Predictions of a model fitted to DFT for real and hypothetical materials.

Q: What does ML-r2SCAN with HSE06 band edges give for the LaB6/ZnSe(110) interface (remark: this method failed a lab check)?
A: The electron barrier is 0.79 eV.

Task: estimate the ML-r2SCAN with HSE06 band edges result for the TiRh3/4H-SiC(000-1) interface (remark: this method failed a lab check).
Answer: electron barrier 1.34 eV

Task: estimate the ML-r2SCAN with HSE06 band edges result for the Hf2Au/4H-SiC(0001) interface (remark: this method failed a lab check).
Answer: electron barrier 1.21 eV

Task: estimate the ML-r2SCAN with HSE06 band edges result for the ZrNi2Si2/H-terminated diamond(001) interface (remark: this method failed a lab check).
Answer: electron barrier 4.86 eV

Task: estimate the ML-r2SCAN with HSE06 band edges result for the NbAu2/Si(001) interface, with interfacial Ba (remark: this method failed a lab check).
Answer: electron barrier 0.35 eV

Task: estimate the ML-r2SCAN with HSE06 band edges result for the ReO3/GaAs(001) interface (remark: this method failed a lab check).
Answer: electron barrier 0.91 eV

Q: What does ML-r2SCAN with HSE06 band edges give for Ni3Sn4 on AlGaN2(0001) (remark: this method failed a lab check)?
A: The electron barrier is 1.71 eV.

Task: estimate the ML-r2SCAN with HSE06 band edges result for the NiSb2/Si(111) interface, with interfacial Sb (remark: this method failed a lab check).
Answer: electron barrier 0.44 eV

Q: What does ML-r2SCAN with HSE06 band edges give for Ti2In5 on InGaP2(001) (remark: this method failed a lab check)?
A: The electron barrier is 0.76 eV.

Q: What does ML-r2SCAN with HSE06 band edges give for the Zn/β-Ga2O3(100) interface (remark: this method failed a lab check)?
A: The electron barrier is 0.32 eV.

Q: What does ML-r2SCAN with HSE06 band edges give for PtSn2 on Si(110), with segregated F (remark: this method failed a lab check)?
A: The electron barrier is 0.62 eV.

Q: What does ML-r2SCAN with HSE06 band edges give for the ScAl3/Si(001) interface, with interfacial Sc (remark: this method failed a lab check)?
A: The electron barrier is 0.21 eV.